# Values estimated by a neural network (not calculations)

When ZnCr2(SeO3)4 (Pc) is calculated with ML-HSE, the estimated band gap is 4.28 eV.

We ran ML-HSE on C26H28Br2CuAs4O8 (P-1) and found that its estimated band gap is 3.33 eV.

When Pb4ScTa3O13 (R3m) is calculated with ML-HSE, the estimated band gap is 3.39 eV.

When Yb4Mg5Cd6Te9S8 (C2/m) is calculated with ML-HSE, the estimated band gap is 0.69 eV.

We ran ML-HSE on RbAgIr2S4 (P-3m1) and found that its estimated band gap is 2.07 eV.

When Cu3Mg2AsO6 (R-3c) is calculated with ML-HSE, the estimated band gap is 2.55 eV.

When PbBi12Se20 (I23) is calculated with ML-DD-RSH-CAM with spin-orbit coupling, the estimated band gap is 0.75 eV.

We ran ML-HSE on Na2Li2Sn3GeCl12 (C2) and found that its estimated band gap is 3.77 eV.

We ran ML-HSE on C12H10TiN2O6 (P21) and found that its estimated band gap is 3.62 eV.

When K2Li2Ce2Si2Se7 (P2) is calculated with ML-HSE, the estimated band gap is 2.50 eV.

When Na4GeSe4 (Pnma) is calculated with ML-HSE, the estimated band gap is 2.66 eV.

When Rb2Zr6O13 (C2/m) is calculated with ML-HSE, the estimated band gap is 5.69 eV.

When Hf2Pt2GaSb (I-42d) is calculated with ML-HSE, the estimated band gap is 1.37 eV.

When Ag2GeTe2S (Cmc21) is calculated with ML-HSE06+D3, the estimated band gap is 0.78 eV.

When La6IrO12 (R-3) is calculated with ML-HSE, the estimated band gap is 2.21 eV.

We ran ML-HSE on CsYTe2 (R-3m) and found that its estimated band gap is 1.94 eV.